formula  space group  case  functional  result
ZnAu$_2$F$_8$  Ima2  -  ML-HSE06  high-frequency dielectric constant 2.57
CaCoOSe  Cmm2  (112) facet  ML-r²SCAN+U  VBM depth below vacuum 4.88 eV